Estimates, from a fitted model

ML-estimated formation enthalpy [eV atom⁻¹]:
AgTiF4.96Cl0.04 = -2.83
TmFO (P4/nmm) = -4.21
Co2Bi = 0.19
CeC = -0.47
Co6.1Mo6.9 = -0.04
LaSn0.235N0.705 = -1.43
CuCS3 = -0.04
K2GeO3 = -2.08
Sr2Ca3Ta2Mo2O14 = -3.01
TlRhF6 = -1.81
WSO6 = -1.73
TaSbF8 = -2.87
GaSBr = -1.01
RuBi = 0.17
RbZnCl3 = -1.84
K6V2P2O13 = -2.50